| formula | symmetry | functional | elastic constant C11 [GPa] |
|---|---|---|---|
| Be4SnO8 | C2/m, monoclinic | ML-r²SCAN+U | 304 |